Machine-learning estimates, not calculations

monoclinic HfO2, Te on O's site next to interstitial N by ML-estimated HSE06 (remark: shallow levels aren't counted) -> transition level for +6/+5 relative to the VBM 0.67 eV
θ-Al2O3 (C2/m), complex of selenium in place of one oxygen atom and interstitial carbon by surrogate HSE06 -> stabilization energy of the pair in Se_O(0) + C_i(0) → Se_O–C_i(0) 0.38 eV
β-Si3N4, La on Si's site next to P on Si's site by estimated HSE06 -> binding energy associated with La_Si(-1) + P_Si(-1) → La_Si–P_Si(-2) 0.28 eV
Y2O3, P interstitial with charge +5, bixbyite by surrogate r2SCAN -> energy barrier for diffusion (excluding formation) 2.6 eV